{"compound": "Ni2GaGe3", "space_group": "#224", "system": "(221) facet", "method": "ML-RPBE", "OH adsorption energy using the revised PBE functional of Hammer, Hansen and Nørskov [eV]": -0.1}
{"compound": "Nb2IrGa", "space_group": "#47", "system": "(111) facet", "method": "ML-r²SCAN", "DFT-r2SCAN H2O adsorption energy [eV]": -0.8}